# Properties predicted by machine learning for possibly hypothetical materials

compound	symmetry	system	functional	remark	transition level ε(1+/0) measured from the VBM [eV]
K4CdP2	R-3m	P on Cd's site	ML-HSE06	further charges may be stable	0.72
aluminum arsenate	C2/m, no. 12	antisite As on the Al sublattice	ML-r2SCAN with HSE06 band edges	further charges may be stable	2.86
Cd3Te2S	Cc	Te on Cd's site	ML-HSE06	further charges may be stable	0.63
C9H7GeO4Zn	C2/c, no. 15	O vacancy defect	ML-r2SCAN+rVV10 with HSE06 band edges	further charges may be stable	1.39
Cs3NbO3S	P21/m, no. 11	O vacancy defect	ML-HSE06	further charges may be stable	2.37
BaCuMgF7	P21/c, no. 14	antisite Ba on the Cu sublattice	ML-HSE06	further charges may be stable	0.82
ZrOSe	P213, no. 198	O vacancy defect	ML-r2SCAN with HSE06 band edges	further charges may be stable	1.83
BaGeN2	C2/c, no. 15	N vacancy defect	ML-r2SCAN with HSE06 band edges	further charges may be stable	2.25
La3MnAlSe7	P63, no. 173	antisite La on the Mn sublattice	ML-r2SCAN+rVV10 with HSE06 band edges	further charges may be stable	2.28
Hf3Be2NbGaO12	P4/nmm, no. 129	Ga vacancy defect	ML-HSE06	further charges may be stable	1.21
Zn2Ti3O8	P4332, no. 212	Al on the Zn site	ML-HSE06	further charges may be stable	4.10
Cu2CdGeSe2S2	Fmm2, no. 42	Tm on the Cd site	ML-r2SCAN with HSE06 band edges	further charges may be stable; 4f levels left out	1.22
Ag2BeGeSe4	I-4, no. 82	antisite Ge on the Se sublattice	ML-HSE06	further charges may be stable	0.43
zinc metatitanate	R3c, no. 161	H in an interstitial position	ML-HSE06	further charges may be stable	3.80
Mg3Sb2	P-3m1	Al on Mg's site	ML-HSE06	further charges may be stable	0.61
TlBa2InO5	Ima2	F on O's site	ML-HSE06	further charges may be stable	1.59
Y2Mo4O15	P21/c, no. 14	Zr on the Y site	ML-HSE06	further charges may be stable	3.89
Ba3Sc4O9	R-3m, no. 166	Hf on the Sc site	ML-DD-RSH-CAM	further charges may be stable	5.38
magnesium orthostannate	Fd-3m, no. 227	interstitial Sn	ML-HSE06	further charges may be stable	3.70
wurtz-stannite AgCd2GaS4	-	Sr on the Ag site	ML-r2SCAN with HSE06 band edges	further charges may be stable	2.20
Cu2SiSeS2	Imm2	Mg on Cu's site	ML-r2SCAN with HSE06 band edges	further charges may be stable	1.22
CsLuO2	R-3m, no. 166	interstitial O	ML-r2SCAN with HSE06 band edges	further charges may be stable	0.77
InFe3N4	P3m1	interstitial N	ML-HSE06	further charges may be stable	0.87
AgP15	P-1	Ge on P's site	ML-DD-RSH-CAM	further charges may be stable	0.03
chalcopyrite BeGeP2	-	Ir on the Ge site	ML-r2SCAN with HSE06 band edges	further charges may be stable	0.47
CuBe2AlSe4	I-42m, no. 121	antisite Be on the Cu sublattice	ML-r2SCAN with HSE06 band edges	further charges may be stable	2.69
Cd2ZnSe3	Imm2	Al on Zn's site	ML-HSE06	further charges may be stable	1.70
Ca6HfO8	Fm-3m	N on O's site	ML-r2SCAN with HSE06 band edges	further charges may be stable	1.44
Tb3CuSiSe7	P63	P on Si's site	ML-r2SCAN with HSE06 band edges	further charges may be stable; 4f levels left out	1.68
hexaindium heptasulfide	P21/m, no. 11	P on the S site	ML-r2SCAN with HSE06 band edges	further charges may be stable	0.02
ordered CdSe0.25S0.75	R3m, no. 160	F on the Se site	ML-HSE06	further charges may be stable	1.69
Li5ReO6	C2/m	interstitial H	ML-r2SCAN with HSE06 band edges	further charges may be stable	2.80